These calculated values have been blurred a little, so none is exact.

System: La diffusing interstitially in rhombohedral YOF (R-3m, rhombohedral, 3+ charge state) (remark: In r2SCAN the search met a form with two or more host atoms on other elements' sites, 3.7 eV under the path's top); functional: approximate hybrid DFT (HSE06); migration barrier in the (0 0 1) plane: 3.9 eV.
Result for K diffusing interstitially in hexagonal ZnO (P6_3mc, wurtzite, 1+ charge state), approximate DFT (r2SCAN) level, migration barrier in the (0 0 1) plane: 0.38 eV.
The table lists the approximate DFT (r2SCAN) migration energy (Em) for three-dimensional transport for Pd diffusing interstitially in cubic AlAs (F-43m, zinc-blende, neutral charge state) (remark: The lowest form's or the saddle's largest moves, in the smaller cell and then in HSE06, add up to over 0.8 Å, so HSE06's value is less sure) as about 0.1 eV.
The approximate DFT (r2SCAN) functional places the migration energy (Em) for three-dimensional transport for Vac(Zr)-mediated Mo(Zr) diffusion in cubic ZrN (Fm-3m, rock-salt) (remark: The lowest form has the vacancy as far from the guest as the definition allows, so they may repel, and be kept together only by the definition) at about 3.71 eV.
Approximate hybrid DFT (HSE06) puts the Em along [0 0 1] for He diffusing interstitially in tetragonal GeO2 (P4_2/mnm, rutile, neutral charge state) at 0.60 eV.
